Neural-network predictions for real and hypothetical materials.

crystal	functional	remark	E$_c$ − E$_F$ at the interface [eV]
TiP on top of GaSb(001)	ML-r2SCAN with HSE06 band edges	this method failed a lab check	0.4
NbPd3 on SiGe(110)	ML-r2SCAN with HSE06 band edges	this method failed a lab check	0.7
FeGe on top of ZnO(0001)	ML-r2SCAN with HSE06 band edges	this method failed a lab check	0.1
CuZn on top of Ga$_2$AsP(001)	ML-r2SCAN with HSE06 band edges	this method failed a lab check	1.1
VZn$_3$ on top of AlGaN$_2$(000-1)	ML-r2SCAN with HSE06 band edges	this method failed a lab check	2.6
VNi$_3$ on top of Ga$_2$AsSb(001)	ML-r2SCAN with HSE06 band edges	this method failed a lab check	0.2
CaSn$_3$ on top of β-Ga$_2$O$_3$(100)	ML-r2SCAN with HSE06 band edges	this method failed a lab check	0.3
Zr$_2$Si on top of BAs(110)	ML-r2SCAN with HSE06 band edges	this method failed a lab check	1.4
WNi$_4$ on top of GaN(0001)	ML-r2SCAN with HSE06 band edges	this method failed a lab check	1.1
VSb$_2$ on top of ZnO(10-10)	ML-r2SCAN with HSE06 band edges	this method failed a lab check	-0.1
NiZn on 6H-SiC(000-1)	ML-r2SCAN with HSE06 band edges	this method failed a lab check	1.0
Rh$_2$Sn on top of O-terminated diamond(001)	ML-r2SCAN with HSE06 band edges	this method failed a lab check	2.9
V$_3$B$_2$ on top of O-terminated diamond(001)	ML-r2SCAN with HSE06 band edges	this method failed a lab check	3.2
YAs on top of ZnO(10-10)	ML-r2SCAN with HSE06 band edges	this method failed a lab check	-0.1
Ni$_5$Ga$_3$ on top of Si(111), with segregated Zr	ML-r2SCAN with HSE06 band edges	this method failed a lab check	0.4
WIr$_3$ on top of Si(001), with segregated Ba	ML-r2SCAN with HSE06 band edges	this method failed a lab check	0.4